Estimated by a model fitted to DFT

- wurtzite GaN, Ta on the Ga sublattice next to the Na interstitial: ML-predicted HSE06 (remark: shallow levels aren't counted) E(+3/+2) − E_VBM 1.99 eV
- monoclinic HfO2, nearest-neighbor pair of Si replacing a Hf atom and As substituting for O: surrogate HSE06 (remark: shallow levels aren't counted) transition level above valence band (-1/-3) 5.47 eV
- θ-Al2O3, B_Al-In_Al pair: surrogate HSE06 (remark: shallow levels aren't counted) +1/0 level, VBM-referenced 0.63 eV